| formula | theory | density [g/cm³] |
|---|---|---|
| a-Se64Si23Ge13 | an ML model of a learned potential | 3.41 |
| a-Si0.89Al0.07Ti0.04O0.98N0.66 | an ML model of a learned potential | 2.67 |